Surrogate-model predictions

| Compound | Method | Ideal work of separation [J/m²] |
|---|---|---|
| Sc3InN(110) (Pm-3m) on top of NiAs(10-10) (P63/mmc) | ML-predicted r2SCAN+rVV10 | 2.82 |
| I4mm Pb2ZrTiO6(110) [perovskite (100)] on Fm-3m NaCl(110) | ML-predicted r2SCAN+rVV10 | 0.8 |